| Compound | Method | Remark | n-type barrier height [eV] |
|---|---|---|---|
| Fm-3m ScS(100) on F-43m YPtSb(110) | ML-r2SCAN+rVV10 with HSE06 band edges | this method failed a lab check | 0.78 |
| P63/mmc Ti2GaC(0001) on F-43m GaAs(110) | ML-r2SCAN+rVV10 with HSE06 band edges | this method failed a lab check | 0.47 |
| cubic Fe₄N(100) contact on cubic GaP(110) | ML-r2SCAN+rVV10 with HSE06 band edges | this method failed a lab check | 1.29 |
| P63/mmc Ti2AlN(0001) on P63/mmc WSe2(0001) | ML-r2SCAN+rVV10 with HSE06 band edges | this method failed a lab check | 0.57 |
| cubic PrB₆(111) contact on cubic perovskite RbGeI₃(100) | ML-r2SCAN+rVV10 with HSE06 band edges | this method failed a lab check; 4f levels left out | 0.38 |
| monoclinic Ta₂Te₃(201̄) contact on orthorhombic LiC(101) | ML-r2SCAN+rVV10 with HSE06 band edges | this method failed a lab check | 2.98 |
| monoclinic TiO(201̄) contact on rhombohedral Ag₃AsSe₃(112̄0) | ML-r2SCAN+rVV10 with HSE06 band edges | this method failed a lab check | 0.79 |
| I41md NbAs(101) on Pmc21 AlInN2(010) [wurtzite (10-10)] | ML-r2SCAN+rVV10 with HSE06 band edges | this method failed a lab check | 0.40 |
| trigonal Sc₂C(011̄1) contact on α-SeO₂(100) | ML-r2SCAN+rVV10 with HSE06 band edges | this method failed a lab check | 1.97 |
| fcc Ni(110) contact on 4H SiC(0001)A | ML-r2SCAN+rVV10 with HSE06 band edges | this method failed a lab check | 1.76 |
| body-centered cubic Ra(100) contact on cubic C(110), fit 3 | ML-r2SCAN+rVV10 with HSE06 band edges | this method failed a lab check | 3.85 |
| Pm-3m ScPt(110) on I41/amd LuPO4(110) | ML-r2SCAN+rVV10 with HSE06 band edges | this method failed a lab check | 2.87 |
| cubic TbHg(100) contact on orthorhombic Si₂N₂O(110) | ML-r2SCAN+rVV10 with HSE06 band edges | this method failed a lab check; 4f levels left out | 2.98 |
| Pm-3m HfIr3(100) on Pm-3m KMgF3(100) | ML-r2SCAN+rVV10 with HSE06 band edges | this method failed a lab check | 3.38 |
| hexagonal Pr(0001) contact on B1 MgO(100) | ML-r2SCAN+rVV10 with HSE06 band edges | this method failed a lab check; 4f levels left out | 2.07 |
| fcc Cu(111) contact on orthorhombic Si₂N₂O(100) | ML-r2SCAN+rVV10 with HSE06 band edges | this method failed a lab check | 4.08 |
| Fddd TiSi2(111) on I-42m Cu2ZnSiTe4(001) | ML-r2SCAN+rVV10 with HSE06 band edges | this method failed a lab check | 0.44 |
| Pnnm CuSe2(101) on Fm-3m NaBr(100) | ML-r2SCAN+rVV10 with HSE06 band edges | this method failed a lab check | 3.56 |
| face-centered cubic Rh(100) contact on hexagonal Li₃P(0001) | ML-r2SCAN+rVV10 with HSE06 band edges | this method failed a lab check | -0.11 |
| orthorhombic Nb₂C(100) contact on cation-ordered rock-salt Li₃NbO₄(100) | ML-r2SCAN+rVV10 with HSE06 band edges | this method failed a lab check | 0.95 |
| cubic SrTl(110) contact on monoclinic Cu₂GeS₃(010) | ML-r2SCAN+rVV10 with HSE06 band edges | this method failed a lab check | 0.30 |
| β-MoTe₂(001) contact on rhombohedral WSe₂(0001) | ML-r2SCAN+rVV10 with HSE06 band edges | this method failed a lab check | 0.96 |
| CuAu-type NbIr(100) contact on trigonal HfS₂(0001) | ML-r2SCAN+rVV10 with HSE06 band edges | this method failed a lab check | 0.25 |
| trigonal Ti₆O(101̄0) contact on cubic ZrO₂(111) | ML-r2SCAN+rVV10 with HSE06 band edges | this method failed a lab check | 0.86 |